Approximate values from a learned model for real and hypothetical materials (not first-principles results):

We ran ML-r2SCAN on Rh₂IrSn (P4/mmm) and found that its ε″ (interband, 2 eV) is 34.1.

When UPtAl5 (P4/mmm) is calculated with ML-r2SCAN, the ε″ (interband, 2 eV) is 20.8.

When Ni₂Pd₄Zn (C2/m) is calculated with ML-r2SCAN, the ε″ (interband, 2 eV) is 19.4.

We ran ML-r2SCAN on CaMg₁₃Zn₂InAg₄ (Immm) and found that its ε″ (interband, 2 eV) is 17.2.